All values below are estimates from a machine-learned model of what the named method would give, not calculations or measurements. Some random noise has been added.

Q: What is the estimated HSE interstitial binding energy (relative to the existing neutral cluster and a distant neutral interstitial, positive if bound) for Li at an interstitial site trapped by the B4V complex in diamond-cubic germanium (Fd-3m, No. 227)? A: 1.6 eV.
The estimated HSE value of the E_bind (neutral pair from neutral constituents, energy cost of separating the pair) for Ba on Ge's site next to Cr on Ge's site in diamond-cubic Ge (Fd-3m) is 1.7 eV.
The short answer is that the estimated HSE binding energy (positive if they attract) (between neutral defects) for an interstitial Mn atom neighboring a Ga atom occupying a Si lattice site in zinc-blende Si0.5Ge0.5 (alloy with ordered site occupancy) is about 1.2 eV.
When O on Si's site next to interstitial Au in zinc-blende SiGe (F-43m, an ordered alloy) is treated with estimated HSE, the E$_b$ (neutral pair from neutral constituents, isolated defects minus complex) is 1.86 eV.
For Fe on Si's site next to interstitial Li in diamond cubic Si (Fd-3m), estimated HSE gives the complex binding energy for neutral pair from neutral constituents (energy cost of separating the pair) as about 1.44 eV.
Evaluating the vacancy-dopant cluster binding energy (amount by which the neutral cluster lies below all its isolated neutral parts) for a single SiAlV defect in diamond-cubic Ge (Fd-3m) with estimated HSE gives 1.0 eV.
The predicted interstitial binding energy (relative to the existing neutral cluster and a distant neutral interstitial, positive if bound) for an interstitial Al atom trapped by a vacancy with one Sn on neighbouring lattice sites in α-germanium, using estimated HSE, is 4.89 eV.
Here the binding energy of the complex (neutral pair from neutral constituents, isolated defects minus complex) for tantalum on the silicon site next to the zinc interstitial in zinc-blende SiGe (F-43m, long-range-ordered alloy) is given by estimated HSE as 3.1 eV.
Density functional theory with estimated HSE puts the complex binding energy (neutral pair from neutral constituents, isolated defects minus complex) for Hf on Si's site next to Li on Si's site in diamond cubic Si (Fd-3m) at about 3.1 eV.
Using estimated HSE, we find that the binding energy E_b for neutral pair from neutral constituents (energy released on pairing) for the (Hf_Ge–In_Ge) defect complex in diamond-cubic Ge is about 0.0 eV.
Using estimated HSE, we find that the overall cluster binding energy (all species neutral, positive when more stable than the fully separated parts) for a complex of one vacancy and one Sn and one Sb on adjoining lattice sites in α-germanium is 2.3 eV.
The predicted binding energy (positive if they attract) (between neutral defects) for interstitial C next to interstitial Nb in zinc-blende SiGe (F-43m, an ordered alloy), using estimated HSE, is about 1.27 eV.
Property: binding energy of the complex (neutral pair from neutral constituents, energy released on pairing); system: the complex formed by the Cl interstitial and the S interstitial in diamond cubic Si (Fd-3m, #227); estimated HSE value: about 0.3 eV.
Note that the estimated HSE complex binding energy for neutral defects (positive means attraction) for the (Mo<sub>i</sub> + Fe<sub>i</sub>) complex in α-germanium is about 1.2 eV.
For the association energy (> 0 is attractive) for neutral defects for the F(Ge)–Znᵢ pair in zinc-blende SiGe (an ordered alloy), the estimated HSE value is 3.5 eV.
